Machine-learning estimates, not calculations

| compound | case | method | migration barrier [eV] |
|---|---|---|---|
| SiC | mobile interstitial Zr with charge 0, 3C | surrogate HSE06 | 1.74 |